Q: What does an ML model of a dielectric-dependent hybrid with spin–orbit coupling give for a β-Al₁.₂₅In₀.₅Ga₀.₂₅O₃/β-(Al₀.₇₅Ga₀.₂₅)₂O₃ heterostructure, pseudomorphic on β-Al₀.₅Ga₁.₅O₃(001) (remark: this method failed a lab check)?
A: The valence band offset ΔE_v (positive if lower in β-Al₁.₅Ga₀.₅O₃) is 0.30 eV.

Q: What does an ML model of a dielectric-dependent hybrid with spin–orbit coupling give for a β-Al₀.₇₅In₀.₂₅GaO₃/β-(Al₀.₇₅Ga₀.₂₅)₂O₃ heterostructure, pseudomorphic on β-In₀.₂₅Ga₁.₇₅O₃(010) (remark: this method failed a lab check)?
A: The valence band offset ΔE_v (positive if lower in β-Al₁.₅Ga₀.₅O₃) is 0.15 eV.

Task: estimate the ML model of a dielectric-dependent hybrid with spin–orbit coupling result for a β-(In₀.₁₂₅Ga₀.₈₇₅)₂O₃/β-Al₀.₂₅In₀.₅Ga₁.₂₅O₃ heterostructure, pseudomorphic on β-AlIn₀.₂₅Ga₀.₇₅O₃(010) (remark: this method failed a lab check).
Answer: valence band offset ΔE_v (positive if lower in β-Al₀.₂₅In₀.₅Ga₁.₂₅O₃) -0.18 eV

Task: estimate the ML model of a dielectric-dependent hybrid with spin–orbit coupling result for Sr0.5Ca0.5TiO3/BaSnO3 on CaZrO3(001) (remark: this method failed a lab check).
Answer: valence band offset ΔE_v (positive if lower in BaSnO₃) 0.87 eV

Q: What does an ML model of a dielectric-dependent hybrid with spin–orbit coupling give for a β-Ga₂O₃/β-(Al₀.₇₅Ga₀.₂₅)₂O₃ heterostructure, pseudomorphic on β-AlGaO₃(010) (remark: this method failed a lab check)?
A: The valence band offset ΔE_v (positive if lower in β-Al₁.₅Ga₀.₅O₃) is 0.14 eV.

Q: What does an ML model of a dielectric-dependent hybrid with spin–orbit coupling give for a SrZrO₃/SrZr₀.₂₅Sn₀.₇₅O₃ heterostructure, pseudomorphic on PbZr₀.₂₅Sn₀.₇₅O₃(001) (remark: this method failed a lab check)?
A: The valence band offset ΔE_v (positive if lower in SrZr₀.₂₅Sn₀.₇₅O₃) is 0.08 eV.

Q: What does an ML model of a dielectric-dependent hybrid with spin–orbit coupling give for a β-Al₀.₅In₀.₅GaO₃/β-Al₀.₂₅In₀.₂₅Ga₁.₅O₃ heterostructure, pseudomorphic on β-Al₀.₅Ga₁.₅O₃(2̄01) (remark: this method failed a lab check)?
A: The valence band offset ΔE_v (positive if lower in β-Al₀.₂₅In₀.₂₅Ga₁.₅O₃) is 0.30 eV.

Q: What does an ML model of a dielectric-dependent hybrid with spin–orbit coupling give for a Sr₀.₅Pb₀.₅Zr₀.₇₅Hf₀.₂₅O₃/NaNbO₃ heterostructure, pseudomorphic on LaGaO₃(001) (remark: this method failed a lab check)?
A: The valence band offset ΔE_v (positive if lower in NaNbO₃) is 1.14 eV.

Task: estimate the ML model of a dielectric-dependent hybrid with spin–orbit coupling result for a LaAl₀.₂₅In₀.₇₅O₃/KNbO₃ heterostructure, pseudomorphic on BaTiO₃(001) (remark: this method failed a lab check).
Answer: valence band offset ΔE_v (positive if lower in KNbO₃) 0.09 eV

Q: What does an ML model of a dielectric-dependent hybrid with spin–orbit coupling give for β-AlIn0.25Ga0.75O3/β-Al0.25In0.25Ga1.5O3 on β-AlGaO3(−201) (remark: this method failed a lab check)?
A: The valence band offset ΔE_v (positive if lower in β-Al₀.₂₅In₀.₂₅Ga₁.₅O₃) is -0.18 eV.

Task: estimate the ML model of a dielectric-dependent hybrid with spin–orbit coupling result for a LaScO₃/BaSnO₃ heterostructure, pseudomorphic on BaHf₀.₂₅Sn₀.₇₅O₃(001) (remark: this method failed a lab check).
Answer: valence band offset ΔE_v (positive if lower in BaSnO₃) 0.50 eV

Q: What does an ML model of a dielectric-dependent hybrid with spin–orbit coupling give for a β-(Al₀.₃₇₅Ga₀.₆₂₅)₂O₃/β-Al₀.₅In₀.₂₅Ga₁.₂₅O₃ heterostructure, pseudomorphic on β-Al₀.₅Ga₁.₅O₃(010) (remark: this method failed a lab check)?
A: The valence band offset ΔE_v (positive if lower in β-Al₀.₅In₀.₂₅Ga₁.₂₅O₃) is -0.10 eV.

Task: estimate the ML model of a dielectric-dependent hybrid with spin–orbit coupling result for a SrHf₀.₇₅Sn₀.₂₅O₃/BaSnO₃ heterostructure, pseudomorphic on BaHf₀.₇₅Ti₀.₂₅O₃(001) (remark: this method failed a lab check).
Answer: valence band offset ΔE_v (positive if lower in BaSnO₃) -0.03 eV

Task: estimate the ML model of a dielectric-dependent hybrid with spin–orbit coupling result for LaAlO3/YAlO3 on GdScO3(001) (remark: this method failed a lab check).
Answer: valence band offset ΔE_v (positive if lower in YAlO₃) 0.25 eV

Task: estimate the ML model of a dielectric-dependent hybrid with spin–orbit coupling result for a β-(In₀.₂₅Ga₀.₇₅)₂O₃/β-Al₀.₇₅In₀.₅Ga₀.₇₅O₃ heterostructure, pseudomorphic on β-Al₀.₂₅In₀.₅Ga₁.₂₅O₃(2̄01) (remark: this method failed a lab check).
Answer: valence band offset ΔE_v (positive if lower in β-Al₀.₇₅In₀.₅Ga₀.₇₅O₃) 0.05 eV

Task: estimate the ML model of a dielectric-dependent hybrid with spin–orbit coupling result for PbTiO3/SrHf0.25Ti0.75O3 on CaTiO3(001) (remark: this method failed a lab check).
Answer: valence band offset ΔE_v (positive if lower in SrHf₀.₂₅Ti₀.₇₅O₃) 1.41 eV

Q: What does an ML model of a dielectric-dependent hybrid with spin–orbit coupling give for a β-Al₁.₂₅In₀.₂₅Ga₀.₅O₃/β-(Al₀.₆₂₅Ga₀.₃₇₅)₂O₃ heterostructure, pseudomorphic on β-In₀.₂₅Ga₁.₇₅O₃(010) (remark: this method failed a lab check)?
A: The valence band offset ΔE_v (positive if lower in β-Al₁.₂₅Ga₀.₇₅O₃) is -0.08 eV.

Q: What does an ML model of a dielectric-dependent hybrid with spin–orbit coupling give for a BaHf₀.₅Ti₀.₅O₃/KNbO₃ heterostructure, pseudomorphic on PrScO₃(001) (remark: this method failed a lab check)?
A: The valence band offset ΔE_v (positive if lower in KNbO₃) is -0.24 eV.

Q: What does an ML model of a dielectric-dependent hybrid with spin–orbit coupling give for a PbHfO₃/Ba₀.₅Pb₀.₅TiO₃ heterostructure, pseudomorphic on KTaO₃(001) (remark: this method failed a lab check)?
A: The valence band offset ΔE_v (positive if lower in Ba₀.₅Pb₀.₅TiO₃) is -0.06 eV.

Task: estimate the ML model of a dielectric-dependent hybrid with spin–orbit coupling result for a β-Al₁.₂₅In₀.₂₅Ga₀.₅O₃/β-(In₀.₁₂₅Ga₀.₈₇₅)₂O₃ heterostructure, pseudomorphic on β-Al₀.₇₅Ga₁.₂₅O₃(2̄01) (remark: this method failed a lab check).
Answer: valence band offset ΔE_v (positive if lower in β-In₀.₂₅Ga₁.₇₅O₃) -0.27 eV

Task: estimate the ML model of a dielectric-dependent hybrid with spin–orbit coupling result for a β-AlGaO₃/β-(Al₀.₇₅In₀.₂₅)₂O₃ heterostructure, pseudomorphic on β-Al₁.₂₅Ga₀.₇₅O₃(2̄01) (remark: this method failed a lab check).
Answer: valence band offset ΔE_v (positive if lower in β-Al₁.₅In₀.₅O₃) -0.24 eV

Task: estimate the ML model of a dielectric-dependent hybrid with spin–orbit coupling result for a LaIn₀.₂₅Lu₀.₇₅O₃/LaIn₀.₅Lu₀.₅O₃ heterostructure, pseudomorphic on LaGaO₃(001) (remark: this method failed a lab check).
Answer: valence band offset ΔE_v (positive if lower in LaIn₀.₅Lu₀.₅O₃) 0.12 eV

Task: estimate the ML model of a dielectric-dependent hybrid with spin–orbit coupling result for a BaHf₀.₇₅Ti₀.₂₅O₃/SrTi₀.₂₅Ge₀.₇₅O₃ heterostructure, pseudomorphic on LaInO₃(001) (remark: this method failed a lab check).
Answer: valence band offset ΔE_v (positive if lower in SrTi₀.₂₅Ge₀.₇₅O₃) -0.51 eV

Task: estimate the ML model of a dielectric-dependent hybrid with spin–orbit coupling result for a β-(In₀.₂₅Ga₀.₇₅)₂O₃/β-(Al₀.₆₂₅Ga₀.₃₇₅)₂O₃ heterostructure, pseudomorphic on β-Al₀.₇₅Ga₁.₂₅O₃(001) (remark: this method failed a lab check).
Answer: valence band offset ΔE_v (positive if lower in β-Al₁.₂₅Ga₀.₇₅O₃) 0.43 eV